monoclinic SrZr2In2 in C2/m; ML-r²SCAN; plasmonic quality factor −ε1/ε2 at 633 nm 0.04
monoclinic V6NiIr5 in P2/m; ML-r²SCAN; plasmonic quality factor −ε1/ε2 at 633 nm 0.00
monoclinic Rh6AuGa in C2/m; ML-r²SCAN; plasmonic quality factor −ε1/ε2 at 633 nm 0.67
tetragonal La4AuGa3 in P4/mmm; ML-r²SCAN; plasmonic quality factor −ε1/ε2 at 633 nm 0.26
orthorhombic Ba3Pd2Au2Si4 in Immm; ML-r²SCAN; plasmonic quality factor −ε1/ε2 at 633 nm 0.40
hexagonal ZrPt2Zn3 in P6/mmm; ML-r²SCAN; plasmonic quality factor −ε1/ε2 at 633 nm 0.22
orthorhombic Y2B6RuW9Au in Amm2; ML-r²SCAN; plasmonic quality factor −ε1/ε2 at 633 nm 0.03
Ca3Cr3CoSn3Pd8 in P-3m1; ML-r²SCAN; plasmonic quality factor −ε1/ε2 at 633 nm 0.26
orthorhombic Mg5Al2Ag3Pd5 in Cmcm; ML-r²SCAN; plasmonic quality factor −ε1/ε2 at 633 nm 1.93
monoclinic PdCaTe4 in P2/m; ML-r²SCAN+rVV10; plasmonic quality factor −ε1/ε2 at 633 nm 0.50
rhombohedral BaMg2Ag4Pd in R-3m; ML-r²SCAN; plasmonic quality factor −ε1/ε2 at 633 nm 1.18
orthorhombic CaPtZn in Pnma; ML-r²SCAN; plasmonic quality factor −ε1/ε2 at 633 nm 0.20
orthorhombic Mg6Sc2TiZn4 in Fmm2; ML-r²SCAN; plasmonic quality factor −ε1/ε2 at 633 nm 0.37
Ca4Ag3 in R-3; ML-r²SCAN; plasmonic quality factor −ε1/ε2 at 633 nm 1.69
rhombohedral Rh2AuIn4 in R-3m; ML-r²SCAN; plasmonic quality factor −ε1/ε2 at 633 nm 0.48
orthorhombic Y2Pd15Pt6Rh in P212121; ML-r²SCAN; plasmonic quality factor −ε1/ε2 at 633 nm 0.60
tetragonal Zr5GaZn4 in P4/mmm; ML-r²SCAN; plasmonic quality factor −ε1/ε2 at 633 nm 0.00
monoclinic Hf7Sc7Zn7RuRh7 in Pm; ML-r²SCAN; plasmonic quality factor −ε1/ε2 at 633 nm 0.02
trigonal Mg2Ba6Zn in P-3m1; ML-r²SCAN; plasmonic quality factor −ε1/ε2 at 633 nm 0.66
trigonal Ba2SrO2 in P-3m1; ML-r²SCAN; plasmonic quality factor −ε1/ε2 at 633 nm 0.16
tetragonal Ca2Pd4SnMn3 in P-4m2; ML-r²SCAN; plasmonic quality factor −ε1/ε2 at 633 nm 0.56
NbPd5 in F-43m; ML-r²SCAN; plasmonic quality factor −ε1/ε2 at 633 nm 0.15
orthorhombic ScMn4BeV2Ru4 in Imm2; ML-r²SCAN; plasmonic quality factor −ε1/ε2 at 633 nm 0.00
trigonal Mg16Al6Cu6Pd3Pt3 in P3m1; ML-r²SCAN; plasmonic quality factor −ε1/ε2 at 633 nm 0.61